Estimated by a model fitted to DFT

At the ML-r2SCAN+rVV10 level, wurtzite-structured AlN (10−10) covered by Fe (110) (remark: this method failed its lab check) shows an interfacial work of separation of 2.49 J m⁻².

At the ML-r2SCAN+rVV10 level, Fm-3m Au(100) on R32 Ni3S2(10-11) shows an interfacial work of separation of 1.62 J m⁻².

According to ML-r2SCAN+rVV10, FeSi-structured CoSi (001) covered by Ag (111) (remark: this method has passed no lab check, and failed one on pairs that react) has an interfacial work of separation of 2.2 J m⁻².

According to ML-r2SCAN+rVV10, trigonal Co₂AlSi₂ (01-11) on tetragonal Cu₂ZnSnSe₄ (100) (remark: this method failed a lab check: work of separation) has an interfacial work of separation of 1.32 J m⁻².

At the ML-r2SCAN+rVV10 level, hexagonal Zr₅Si₃ (10-10) on perovskite Ti₃AlN (110) shows an interfacial work of separation of 4.15 J m⁻².

At the ML-r2SCAN+rVV10 level, ZrO₂ (101) (tetragonal zirconia type) covered by Al (001) (remark: this method failed a lab check: a work of adhesion's change between two substrates) shows an interfacial work of separation of 0.87 J m⁻².

At the ML-r2SCAN+rVV10 level, P42/mnm RuIn3(001) on R-3m B(01-12) shows an interfacial work of separation of 2.81 J m⁻².

According to ML-r2SCAN+rVV10, hexagonal Pt₂B (0001) on orthorhombic Cd₂GeAs₄ (100) (remark: this method failed a lab check: work of separation) has an interfacial work of separation of 1.73 J m⁻².